Values estimated by a neural network for known or invented materials (not calculations).

Compound, Symmetry, System, Functional, Defect formation energy E_form of a closely spaced antisite pair [eV]
Bi3Sn, P2/c, "Sn and Bi on each other's sites, charge: 0", ML-DFT-r2SCAN, 0.12
YPt4Ga, Cmcm, "Pt and Y on each other's sites, charge: 0", ML-DFT-r2SCAN, 2.83
BePt4S5, I-4m2, "Pt and S on each other's sites, charge: 0", ML-r²SCAN+rVV10, 3.35
TmRhC2, Amm2, "Rh and Tm on each other's sites, charge: 0", ML-DFT-r2SCAN, 6.16
Li3CeY2S6, C2/m, "Y and Li on each other's sites, charge: 0", ML-DFT-r2SCAN, 0.47
Ag6AuSn2, C2/c, "Ag and Sn on each other's sites, charge: 0", ML-DFT-r2SCAN, 0.02
ThAu5, P6/mmm, "Au and Th on each other's sites, charge: 0", ML-DFT-r2SCAN, 2.45
Li3AmS3, R-3, "Li and Am on each other's sites, charge: 0", ML-DFT-r2SCAN, 1.25